Estimates, from a fitted model

Columns: ML-estimated thermal conductivity [W/(m K)]; ML-estimated tensile modulus [GPa]; ML-estimated mean atomic volume [Å³ per atom]; ML-estimated Knoop hardness [GPa]; ML-estimated rigidity modulus [GPa]
Ho2Cd6Ag2Ge5 = 17, 90, 20.9, 2.80, 33.9
Ge3Bi4S (I-42m) = 5.4, 43, 27.2, 1.38, 16.5
SbGa0.3Al0.7 = 16, 76, 28.8, 4.04, 31.4
Na9PrEr2Mn2O13 = 1.7, 130, 12.49, 5.4, 52
SrAg2SnS4 = 0.63, 41, 23.6, 1.57, 15.8
Au2Se = 3.0, 15, 23.3, 0.66, 5.6
Li4Zr2Si3O12 = 4.2, 160, 11.10, 9.0, 64
EuGeO3 = 4.9, 160, 13.37, 9.3, 63
BeGeP2 = 56, 160, 17.40, 12.0, 67
Tl9BiSe6 = 0.37, 33, 29.4, 0.84, 12.5
Cu3CrO3.4Se0.6 = 1.5, 80, 12.20, 4.14, 32.6
Sc2GeO = 10, 160, 16.09, 7.1, 64
RbAgBr2 (I4/mcm) = 0.48, 20, 31.6, 0.195, 7.6
Ba5In4P6 = 1.4, 62, 29.4, 3.08, 25.4
SrBaAuO3F = 1.6, 90, 16.67, 4.01, 36.3
CsNa5Se3 = 1.5, 31, 28.8, 0.82, 12.5